Rough figures, taken from calculations and perturbed at random.

Evaluating the binding energy of the complex (Si_N^{+} + Ti_Si^{-} → (Si_N-Ti_Si)^{0}, positive = bound) for Ti on the Si site next to Si on the N site in β-silicon nitride with approximate PBE0 gives about 1.44 eV.
With the approximate HSE06 hybrid DFT functional, the metastable trap depth Ec − Et (0/-) for an As vacancy defect in zinc-blende aluminum arsenide (F-43m, #216) works out to 1.33 eV.
The approximate r2SCAN meta-GGA value of the 3D migration energy barrier Em for Mo_i migration in anatase titania (6+ charge state) is 2.86 eV.
Our approximate r²SCAN (Ansatz, on a learned potential's structure, coarse mesh) estimate of the per-defect segregation energy for a (10-12) grain boundary in Ru with its roomy atom taken out is -0.32 eV.
With approximate HSE06 hybrid DFT, the trap level Et − Ev (0/-) for an interstitial H atom next to Li on the Ga site in wurtzite gallium(III) nitride is 0.48 eV.
For As in a void of the film (site 3, with 2 Ti and 6 Si as neighbours) at a contact of amorphous Ti0.50Si0.50 on Si, sample 6, we find the approximate r²SCAN (VASP, relaxed, k points: 4) shift in the Schottky barrier for electrons to be 0.0 eV.
The unrelaxed work of adhesion for the largely disordered strontium–hafnium silicate interface, with 7 interfacial O atoms per nm² (remark: a learned potential made the glass), according to approximate r2SCAN meta-GGA, is about 2.34 J/m2.
Question: For Ta on the Hf site next to C on the O site in hafnium dioxide (Pca21, #29) (remark: the host may rearrange around C_O–Ta_Hf(+5)), what is the trap level Et − Ev (5+/3+) in approximate r2SCAN meta-GGA? Answer: 2.40 eV.
We consider Zn in place of Ge or Si at the interface of Si0.75Ge0.25 on Si(110) (1.19×10¹⁴ per cm²) (remark: the alloy is an ordered stand-in), for which the approximate HSE06 hybrid DFT dopant energy on the Si sublattice deep inside Si0.75Ge0.25, relative to the primary interface site is -0.02 eV.
The approximate r2SCAN meta-GGA functional places the unrelaxed work of adhesion for the Zn3V–silica interface (remark: a learned potential made the glass) at 0.03 J/m2.
Note that the approximate HSE06 hybrid DFT trap level Et − Ev (4-/6-) for Ge on La's site next to a vacancy of La in hexagonal La2O3 (P-3m1) (remark: the host may rearrange around Ge_La–v_La(-4); Ge_La–v_La(-4) may not be converged; some electrons of Ge_La–v_La(-6) may be the host's own; Ge_La–v_La(-6) may not be converged; Ge_La–v_La can rearrange into a lower defect; the host may rearrange around Ge_La–v_La(-6)) is 5.3 eV.
Question: For largely disordered Ti3Sc on amorphous HfO2 with 2 O/nm² between them (remark: a learned potential made the glass), what is the unrelaxed work of adhesion in approximate r2SCAN meta-GGA? Answer: about 3.92 J/m2.
